Estimates for ideal, clean interfaces

Compound	Method	Remark	Result
film of cubic CoSi(110) on trigonal TiSe2(0001)	surrogate r2SCAN+rVV10	-	work of separation per unit area 0.67 J/m^2
film of cubic LaSn3(110) on orthorhombic Sc2Te3(001)	surrogate r2SCAN+rVV10	this method failed a lab check: work of separation	work of separation per unit area 0.88 J/m^2
film of cubic LuS(100) on cubic CoAl2O4(100)	surrogate r2SCAN+rVV10	this method failed a lab check: work of separation	work of separation per unit area 2.6 J/m^2
film of hexagonal Y5Ge3(10-10) on matlockite-type PbBrF(001)	surrogate r2SCAN+rVV10	this method failed a lab check: work of separation	work of separation per unit area 1.46 J/m^2
OsO2(101) covered by Ca(111)	surrogate r2SCAN+rVV10	this method has passed no lab check, and failed one on pairs that react	interface separation energy 3.07 J/m^2
film of pyrite-type PdSb2(100) on hexagonal Ta2GaC(0001)	surrogate r2SCAN+rVV10	-	work of separation per unit area 2.83 J/m^2
Fm-3m Al(100) on Pm-3m VRh3(111)	surrogate r2SCAN+rVV10	-	work of separation per unit area 4.28 J/m^2
film of face-centered cubic Au(111) on rhombohedral RbLaSe2(0001)	surrogate r2SCAN+rVV10	this method failed a lab check: work of separation	work of separation per unit area 0.36 J/m^2
PdSi(111) covered by Pd(001)	surrogate r2SCAN+rVV10	this method has passed no lab check, and failed one on pairs that react	interface separation energy 4.05 J/m^2
film of rhombohedral UO2F2(0001) on tetragonal RbAlF4(001)	surrogate r2SCAN+rVV10	-	work of separation per unit area 0.15 J/m^2
film of tetragonal PdSe(100) on rhombohedral TlErS2(0001)	surrogate r2SCAN+rVV10	-	work of separation per unit area 0.44 J/m^2
film of cubic Cs2PtCl6(110) on β-TeO3(01-12)	surrogate r2SCAN+rVV10	-	work of separation per unit area 0.35 J/m^2
film of tetragonal Hf2Si(101) on hexagonal Re(10-10)	surrogate r2SCAN+rVV10	-	work of separation per unit area 4.39 J/m^2
film of trigonal Cs2PtC2(10-10) on SiO2(101) (P41212)	surrogate r2SCAN+rVV10	-	work of separation per unit area 0.98 J/m^2
P42/mnm TaO2(100) on I4/mcm W5Si3(100)	surrogate r2SCAN+rVV10	-	work of separation per unit area 1.56 J/m^2
film of cubic ScSb(100) on hexagonal close-packed Os(0001)	surrogate r2SCAN+rVV10	-	work of separation per unit area 2.74 J/m^2
film of L12 PaIr3(100) on cubic InSb(100)	surrogate r2SCAN+rVV10	this method failed a lab check: work of separation	work of separation per unit area 3.32 J/m^2
Fm-3m Co2MnGe(110) on Fm-3m Pt(110)	surrogate r2SCAN+rVV10	-	work of separation per unit area 4.6 J/m^2
K(110) on In2O3(01−12) (corundum structure)	surrogate r2SCAN+rVV10	this method failed a lab check: a work of adhesion's change between two substrates	interface separation energy 0.96 J/m^2
film of cubic ZrRh3(110) on trigonal SiTe2(10-10)	surrogate r2SCAN+rVV10	-	work of separation per unit area 3.34 J/m^2
film of B2 SmRh(111) on B3 AlSb(111)B	surrogate r2SCAN+rVV10	this method failed a lab check: work of separation	work of separation per unit area 2.52 J/m^2
film of inverse perovskite Ti3AlN(111) on orthorhombic RuSb2(010)	surrogate r2SCAN+rVV10	this method failed a lab check: work of separation	work of separation per unit area 2.64 J/m^2
film of CaF2-type NiSi2(110) on tetragonal Nb3B2(100)	surrogate r2SCAN+rVV10	-	work of separation per unit area 3.63 J/m^2
film of monoclinic Nb6C5(11-1) on cubic HfW2(111)	surrogate r2SCAN+rVV10	-	work of separation per unit area 4.45 J/m^2
film of orthorhombic Pd3S(001) on rhombohedral YI3(0001)	surrogate r2SCAN+rVV10	this method failed a lab check: work of separation	work of separation per unit area 0.63 J/m^2
film of cubic ZrRh3(111) on hexagonal YSi2(10-10)	surrogate r2SCAN+rVV10	-	work of separation per unit area 3.85 J/m^2
film of tetragonal PrOI(001) on monoclinic BiSe2(100)	surrogate r2SCAN+rVV10	-	work of separation per unit area 0.27 J/m^2
film of rhombohedral MgPSe3(0001) on rhombohedral YI3(0001)	surrogate r2SCAN+rVV10	-	work of separation per unit area 0.18 J/m^2
film of cubic GaSb(110) on cubic CdF2(110)	surrogate r2SCAN+rVV10	-	work of separation per unit area 0.65 J/m^2
film of orthorhombic CaSO4(100) on cubic K2O(110)	surrogate r2SCAN+rVV10	-	work of separation per unit area 0.78 J/m^2
film of B2 LiTl(110) on rhombohedral KDyS2(10-14)	surrogate r2SCAN+rVV10	this method failed a lab check: work of separation	work of separation per unit area 0.74 J/m^2
film of orthorhombic NiGe(001) on rhombohedral Sb2Te3(0001)	surrogate r2SCAN+rVV10	this method failed a lab check: work of separation	work of separation per unit area 0.64 J/m^2